{"compound": "cobalt aluminate (100) [Fd-3m]/calcium fluoride (110) [Fm-3m]", "method": "ML-r2SCAN+rVV10 with HSE06 band edges", "valence offset (film less substrate) [eV]": 3.25}
{"compound": "indium oxide (110) [Ia-3]/rubidium iodate (11-20) [R3m]", "method": "ML-r2SCAN+rVV10 with HSE06 band edges", "valence offset (film less substrate) [eV]": -0.24}